# Machine-learning estimates for real and hypothetical materials (not calculations)

Zn₀.₆₂₅Cd₀.₃₇₅S₀.₁₂₅Se₀.₈₇₅–GaAs heterointerface, strained to GaAs (001) / ML-HSE06 with spin–orbit coupling (remark: this method failed a lab check) / valence band offset of Zn₀.₆₂₅Cd₀.₃₇₅S₀.₁₂₅Se₀.₈₇₅ with respect to GaAs -0.83 eV
GaSb₀.₅As₀.₅–Al₀.₆₈₇₅Ga₀.₃₁₂₅As₀.₈₇₅P₀.₁₂₅ heterointerface, strained to GaAs (001) / ML-HSE06 with spin–orbit coupling (remark: this method failed a lab check) / valence band offset of GaAs₀.₅Sb₀.₅ with respect to Al₀.₆₈₇₅Ga₀.₃₁₂₅As₀.₈₇₅P₀.₁₂₅ 1.11 eV
In₀.₁₈₇₅Al₀.₈₁₂₅As₀.₃₁₂₅P₀.₆₈₇₅–Ga₀.₃₁₂₅In₀.₆₈₇₅P heterointerface, strained to GaAs (110) / ML-HSE06 with spin–orbit coupling (remark: this method failed a lab check) / valence band offset of In₀.₁₈₇₅Al₀.₈₁₂₅As₀.₃₁₂₅P₀.₆₈₇₅ with respect to In₀.₆₈₇₅Ga₀.₃₁₂₅P -0.34 eV
Ga₀.₃₁₂₅In₀.₆₈₇₅As–Al₀.₅Ga₀.₅As₀.₄₃₇₅Sb₀.₅₆₂₅ heterointerface, strained to GaAs (001) / ML-HSE06 with spin–orbit coupling (remark: this method failed a lab check) / valence band offset of In₀.₆₈₇₅Ga₀.₃₁₂₅As with respect to Al₀.₅Ga₀.₅As₀.₄₃₇₅Sb₀.₅₆₂₅ -0.27 eV
Zn₀.₂₅Cd₀.₇₅S₀.₅Se₀.₅–InSb₀.₀₆₂₅As₀.₉₃₇₅ heterointerface, strained to GaSb (001) / ML-HSE06 with spin–orbit coupling (remark: this method failed a lab check) / valence band offset of Zn₀.₂₅Cd₀.₇₅S₀.₅Se₀.₅ with respect to InAs₀.₉₃₇₅Sb₀.₀₆₂₅ -0.94 eV
Al₀.₉₃₇₅In₀.₀₆₂₅Sb–Al₀.₆₂₅Ga₀.₃₇₅P₀.₀₆₂₅Sb₀.₉₃₇₅ heterointerface, strained to GaSb (001) / ML-HSE06 with spin–orbit coupling (remark: this method failed a lab check) / valence band offset of In₀.₀₆₂₅Al₀.₉₃₇₅Sb with respect to Al₀.₆₂₅Ga₀.₃₇₅P₀.₀₆₂₅Sb₀.₉₃₇₅ -0.07 eV
Al₀.₇₅In₀.₂₅P–In₀.₁₂₅Ga₀.₈₇₅As₀.₇₅P₀.₂₅ heterointerface, strained to InSb (001) / ML-HSE06 with spin–orbit coupling (remark: this method failed a lab check) / valence band offset of In₀.₂₅Al₀.₇₅P with respect to In₀.₁₂₅Ga₀.₈₇₅As₀.₇₅P₀.₂₅ -0.49 eV
Hg0.6875Zn0.1875Cd0.125S0.1875Te0.8125/CdTe on CdTe(001) / ML-HSE06 with spin–orbit coupling (remark: this method failed a lab check) / valence band offset of Hg₀.₆₈₇₅Zn₀.₁₈₇₅Cd₀.₁₂₅S₀.₁₈₇₅Te₀.₈₁₂₅ with respect to CdTe 0.31 eV